crystal & space group & theory & result \\
\hline
NpK$_2$GeTe$_4$ & C2, No. 5 & ML-r²SCAN+rVV10 & shear modulus G 11.4 GPa \\
SnRb$_4$S$_4$ & P-43n, No. 218 & ML-hybrid DFT (HSE06) & electronic part of the relative permittivity (ε$_{el}$) 3.24 \\